compound	symmetry	functional	G [GPa]
monoclinic LaCd6CuAu2F20	Pm, No. 6	ML-r2SCAN	22.6
Sc2ON	I41/amd	ML-r2SCAN	151
triclinic Li4WS5	P-1, No. 2	ML-r2SCAN	22.9
orthorhombic KZnGa2P3	Ama2, No. 40	ML-r2SCAN	33.9
tetragonal Hf2Pt5	I4/mmm, No. 139	ML-LDA	95
monoclinic Er6AsNb3S2	C2/m, No. 12	ML-r2SCAN	45.2
triclinic Th2Sc3Ta2RuO15	P-1, No. 2	ML-r2SCAN	82
tetragonal Zr3Rh2Ag	P4/mmm, No. 123	ML-r2SCAN	29.3